Approximate values from a learned model (not first-principles results)

When monoclinic In₂ZnMgBr₆ (C2, no. 5) is calculated with ML-DFT-r2SCAN (remark: without LO-TO splitting), the highest zone-center phonon is 261 cm⁻¹.
We ran ML-DFT-r2SCAN on the HfO₂–RuSi interface (remark: a learned potential made the glass) and found that its unrelaxed work of separation is 1.49 J/m².
When the (001) surface of LaAl2GaTeO9 (C2/c) is calculated with ML-DFT-r2SCAN, the surface energy is 1.37 J/m².
When S vacancy in MgCd4S5 (P3m1) (in the growth that favours it most) is calculated with ML-r²SCAN+rVV10 with HSE06 band edges (remark: further charges may be stable), the formation energy with Fermi level in mid gap is 1.21 eV.
When V_O⁰ in phenacite-type WLi₂O₄ (at the O-rich extreme) is calculated with ML-DFT-r2SCAN, the formation energy is 5.50 eV.
When the YB₂/InGaP₂(001) interface is calculated with ML-r²SCAN with HSE06 band edges (remark: this method failed a lab check), the electron barrier is 0.61 eV.
When BaMg14B7HN14Cl10 (P1) is calculated with ML-r²SCAN+rVV10, the formation energy is -1.57 eV per atom.
When GaAs/Al₀.₈₁₂₅Ga₀.₁₈₇₅As (substrate: Ge(110)) is calculated with ML-HSE06 + SOC (remark: this method failed a lab check), the electron barrier from the first layer into the second is 0.18 eV.